ML-r²SCAN on a learned potential's paths gives oxygen vacancy hopping in tetragonal Hf7PdO16 [I-4m2] (ion charge: -2, path: the easiest) a migration energy ΔEm of 0.5 eV.

ML-r2SCAN predicts that orthorhombic C2H5Li2NO6S [Pna21] (300 K) has a κL (isotopically pure) of 1.5 W m-1 K-1.

ML-HSE06 gives the point defect S_N in tetragonal Zn4CrON4 [I-4] (remark: further charges may be stable) a (+/0) CTL above the VBM of 1.6 eV.

ML-r2SCAN predicts that amorphous Zn54Ge26W11B9 oxide (remark: a learned potential made the glass) has a static k value of 11.

ML-r2SCAN predicts that the (10-11) surface of V2CS [P63/mmc] has an E_surf of 1.4 J m⁻².

ML-r²SCAN+rVV10 predicts that amorphous Ge64Pb17Ti10La9 oxide (remark: a learned potential made the glass) has a Young's modulus of 54 GPa.

ML-r2SCAN gives orthorhombic TbFe6Sb6 [Immm] a K0 of 83 GPa.

ML-DD-r²SCANH with spin-orbit coupling gives K2Li4Y3P3C3O21 [P-1] an estimated energy band gap of 9.4 eV.

ML-r²SCAN+rVV10 gives a dilute Ga impurity in rhombohedral antimony (Sb) [R-3m] a solution energy relative to the elemental solute of 0.2 eV.

ML-r²SCAN+U and HSE06 predicts that triclinic BiCoO(VO4) [P-1] has a static relative permittivity of 14.

ML-r2SCAN gives the B–Be exchange defect in monoclinic LiBeB [P21/m] (charge: 0) an antisite pair formation energy (nearby sites) of 1.1 eV.

ML-RPBE predicts that orthorhombic La3AlGe(011) surface [Pmc21] has an E_ads(H) from RPBE of -0.8 eV.

ML-r2SCAN predicts that a (101)-oriented surface of tetragonal zinc chromate (ZnCrO4) [I-4] (from the bulk band edges) has an ionisation energy of 8.6 eV.

ML-r²SCAN+rVV10 predicts that amorphous Si59Ba16N16B9 oxide (remark: a learned potential made the glass) has an energy of formation of -2.8 eV atom⁻¹.

ML-r2SCAN gives a neutral Te vacancy in Hf2Sc12TeS9 [P2/m] (Te-rich) a formation energy of 3.1 eV.

ML-r2SCAN predicts that monoclinic Ga3Co5O12 [C2/c] has a K0 of 220 GPa.

ML-RPBE predicts that the (101) surface of Y2MnBBi [P2] has an E_ads(N) from RPBE of -1.7 eV.

ML-r2SCAN gives non-crystalline Co68Ni23Ba9 (remark: a learned potential made the glass; the modulus is about 15% above a fully relaxed glass's) a Young's modulus of 90 GPa.

ML-r2SCAN predicts that triclinic Sb2Si3S6 [P-1] has a high-frequency dielectric constant ε∞ (r2SCAN) of 6.1.

ML-HSE06 gives orthorhombic TcC2H [Pmn21] an estimated energy band gap of 0.1 eV.

ML-r²SCAN+rVV10 with HSE06 band edges gives tetragonal Th2N2Te (101) deposited on tetragonal AgInSe2 (110) a valence-band edge of Th2N2Te above that of AgInSe2 of 0.4 eV.

ML-r²SCAN+D3 gives Ge42S36Sc22 glass (remark: a learned potential made the glass) an estimated electronic gap not counting tail states of 1.8 eV.

ML-r2SCAN predicts that orthorhombic BaNdScO4 [P212121] has a static relative permittivity of 22.

ML-r2SCAN gives tetragonal MgSc2Co2Zn2Al [P-4m2] a shear modulus G of 56 GPa.